Rough figures, taken from calculations and perturbed at random

Ga2O3 [C2/m], Sn_int(+2), β-phase / approximate HSE06 / migration barrier (along [0 1 0]) 0.86 eV
La2O3 [P-3m1], Ge interstitial with charge +4, hexagonal / approximate r2SCAN (remark: The lowest form's or the saddle's largest moves, in the smaller cell and then in HSE06, add up to over 0.8 Å, so HSE06's value is less sure) / diffusion barrier (within the (0 0 1) plane) 0.85 eV
BAs [F-43m], gallium hopping via vacancies, zinc-blende, on B's site, paired with a vacancy of B, charge -3 / approximate r2SCAN (remark: The r2SCAN search in 216 sites also met a path whose top is at only about 3.4 eV) / long-range migration barrier (in all three dimensions) 3.88 eV
GaP [F-43m], Zn hopping via vacancies, zinc-blende, on Ga's site, paired with a vacancy of Ga, charge -4 / approximate HSE06 (remark: The guest and the vacancy have formal charges of one sign, so they may repel, and be kept together only by the definition) / rate-limiting migration barrier (in all three dimensions) 2.19 eV
BeO [P63mc], interstitial F diffusion, wurtzite, charge +1 / approximate HSE06 (remark: At the highest saddle the closed shell isn't the lowest electronic state) / hopping barrier for long-range diffusion (in all three dimensions) 2.98 eV
LiTaO3 [R3c], migration of interstitial indium, rhombohedral, charge +3 / approximate r2SCAN / migration enthalpy (within the (0 0 1) plane) 3.89 eV
SiGe [F-43m], Mg migration by the interstitial mechanism, ordered zinc-blende, charge +2 / approximate HSE06 / migration barrier (in all three dimensions) 1.36 eV
zinc-blende InP, Cr on interstitial sites [+1], unpaired electrons: 5 / approximate r2SCAN / kinetic barrier to long-range diffusion (in all three dimensions) 0.71 eV